Output of a DFT surrogate for real and hypothetical materials (not simulated directly)

When TaMoSe2Te2 [P-6m2] is calculated with ML-optB86b-vdW, the estimated bandgap energy is 0.0 eV.

We ran ML-r²SCAN+rVV10 on ZrTa2O7 [Pnma] and found that its estimated bandgap energy is 3.3 eV.

We ran ML-r2SCAN on Hf2Pt3O10 [Pnma] and found that its estimated bandgap energy is 1.5 eV.

We ran ML-r2SCAN on F4SnTl2 [P21/m] and found that its estimated bandgap energy is 2.9 eV.

When AlCu2 [P21/c] is calculated with ML-r2SCAN, the estimated bandgap energy is 0.0 eV.

We ran ML-r2SCAN on K4TiAg5O9 [P42/mmc] and found that its estimated bandgap energy is 0.0 eV.

When RuS6Sr2Tl [Fdd2] is calculated with ML-r2SCAN, the estimated bandgap energy is 0.4 eV.

We ran ML-r2SCAN on Cu2InZn3 [C2/m] and found that its estimated bandgap energy is 0.0 eV.

We ran ML-r2SCAN on Al7CoCrZn3 [R-3m] and found that its estimated bandgap energy is 0.0 eV.

When NaS8Se8V10 [P2/c] is calculated with ML-r2SCAN, the estimated bandgap energy is 0.0 eV.

We ran ML-r2SCAN on AgBa2Cu [P21/m] and found that its estimated bandgap energy is 0.0 eV.

When Cs4AuH2Cl [P2/m] is calculated with ML-r²SCAN+rVV10, the estimated bandgap energy is 2.4 eV.

When Ga4N3Ni [Fmmm] is calculated with ML-r2SCAN, the estimated bandgap energy is 0.0 eV.

When FeNiU [Amm2] is calculated with ML-r2SCAN, the estimated bandgap energy is 0.0 eV.

We ran ML-r2SCAN on AgIr4Ta [F-43m] and found that its estimated bandgap energy is 0.0 eV.

When Rh31SY32 [Pm-3m] is calculated with ML-r2SCAN, the estimated bandgap energy is 0.0 eV.